Crystal  Space group  Method  Mean atomic volume [Å³ per atom]
Ag₂La₆Rh  P6̄2m, hexagonal  ML-r2SCAN  30